Approximate values from a learned model for known or invented materials (not first-principles results)

crystal; symmetry; system; functional; remark; result
melt-quenched amorphous Si₂₀.₂B₈.₉Y₅.₄Al₄.₃O₄₆.₄N₁₄.₇; -; -; ML-r2SCAN+rVV10; a learned potential made the glass; E_form -2.5 eV per atom
In4Ge9As6P7; C2/c; neutral As vacancy, As-rich; ML-r2SCAN+rVV10; -; ΔEf 1.7 eV